Machine-learning estimates for real and hypothetical materials

non-crystalline Si–Y–O–N (23.4 at.% Si, 14.4 at.% Y, 49.8 at.% O and 12.4 at.% N) by ML-r²SCAN (remark: a learned potential made the glass) => energy of formation -2.9 eV/atom